ML-HSE06 predicts that C15H15TaO3 [P21] has a predicted bandgap of 3.73 eV.
ML-r2SCAN with HSE06 band edges gives a Li interstitial in Ra2Y(CO3)2F3 [Pbcn] (at the allowed chemical potentials that minimize its formation energy) (remark: further charges may be stable) a midgap formation energy of 1.23 eV.
ML-r2SCAN+rVV10 gives bilayer InBr3 (remark: this method failed a lab check) an ideal work of separation of 0.176 J/m².
ML-r2SCAN+D3 predicts that amorphous As24Ga51S25 (remark: a learned potential made the glass) has a predicted bandgap energy with band tails omitted of 1.79 eV.
ML-r2SCAN+rVV10 predicts that amorphous P15Mg9As30Se46 (remark: a learned potential made the glass) has a formation energy per atom of -0.16 eV atom⁻¹.
ML-r2SCAN+rVV10 with HSE06 band edges gives the Ti-ended orthorhombic perovskite-structured CaTiO3(010)–Tl(0001) interface an n-SBH of 0.30 eV.
ML-r²SCAN gives Rb9Ca3PaSi3Se20 [I-42m] a r2SCAN electronic dielectric constant of 4.61.
ML-r2SCAN+rVV10 predicts that hafnium aluminum silicon gallium oxide glass (Hf0.43Al0.39Si0.15Ga0.03O1.79) (remark: a learned potential made the glass) has a formation energy per atom of -3.37 eV atom⁻¹.
ML-r2SCAN+U predicts that InMoOF2 [P4/mmm] has an electron effective mass m* of 0.36 m0.
ML-HSE06 predicts that the (100) surface of Cs5AgPoO2 [P4/mmm] (from the bulk band edges) has an ionization potential of 2.34 eV.
ML-r2SCAN and r2SCAN+rVV10 predicts that NaLiZnS2 [C2/c] has a static dielectric constant of 10.2.
ML-r²SCAN predicts that a neutral C vacancy in Ti4CP3 [P2/c] (C-rich) has an energy of formation of 2.03 eV.